Approximate values from a learned model for materials that may not exist

We ran ML-r2SCAN on a neutral copper vacancy in tetragonal Ag2CuTaTe4 in P-42m, tetragonal (Cu-rich growth conditions) and found that its defect formation enthalpy ΔH<sub>f</sub> is 0.97 eV.

We ran ML-r2SCAN+U on TlIn2FeCo3O10 in Pm and found that its G-modulus is 69 GPa.

We ran ML-r2SCAN on Pd<sub>4</sub>Ag<sub>3</sub>Hg in P4/mmm and found that its G-modulus is 39.7 GPa.

We ran ML-r2SCAN+rVV10 on amorphous Te66Al29Hf5 oxide (remark: a learned potential made the glass) and found that its formation energy E<sub>f</sub> is -1.75 eV/atom.

We ran ML-r2SCAN on Mg<sub>3</sub>In<sub>4</sub>Se<sub>8</sub> in C2/m and found that its estimated band gap is 0.00 eV.

When the (10-1) Ti<sub>6</sub>As<sub>2</sub>O surface in C2/m is calculated with ML-r2SCAN, the specific surface energy is 1.81 J/m2.

When a neutral missing Fe atom (Va<sub>Fe</sub>) in Ra<sub>3</sub>Zr<sub>8</sub>V<sub>2</sub>Fe<sub>3</sub>O<sub>25</sub> in Amm2 (Fe-rich) is calculated with ML-r2SCAN+U, the defect formation enthalpy ΔH<sub>f</sub> is 0.53 eV.

We ran ML-r2SCAN on CeNbGe in I4/mmm and found that its ħω_p is 2.78 eV.